Estimates, from a fitted model

# ML-estimated Young modulus [GPa]; ML-estimated bulk modulus [gigapascals]
Fe2 Ga1 Ti3: 170 150
Pb0.8Co6.1304Ir0.1896Mo0.88: 190 180
B7 N3 Nb4 Ti6: 460 260
Y5Ni4: 55 68
Ni0.58Pt0.42: 220 220
B6 Bi1: 300 150
Pd4 Si1: 160 180
Ta0.54Ni0.37Cl0.045F0.045 (R-3m): 230 220
LuHfTiNbC4: 380 220
C1 Mn2 N2 Ti1: 320 200
NbN0.833C0.147: 430 300
K2TiSnO5: 100 75
Ag0.95Mn0.05C0.97 (#225): 69 76
C3 Hf1 Ti1 W1: 480 280
As1 Cu1 Zr1: 170 130
Hg5 Pt1: 48 57
C7 Hf6 N3 V4: 410 250
Ag4 Ba3: 27 25
Ge0.92Sb0.08: 100 65
Hf2.3Ni2Sn0.7: 190 160
Bi1 O6 Sr2 Ta1: 140 120
Nb2SnB0.01C0.99 (#194): 220 180
Cs3AsO3: 25 23
Nd0.86Nb0.14B2: 270 150
La2C2O7: 100 90
Co2 Li1: 110 100
B1 In1 Mo1 (#63): 240 180
Ti0.65Ta0.11V0.2256Nb0.0144C: 470 260
C2 Cl2 Cr1 N3: 28 17
TiC0.8372N0.0728: 450 240
Rb5GaGe2: 16 15
Ag1 Eu2 H3 O1: 76 52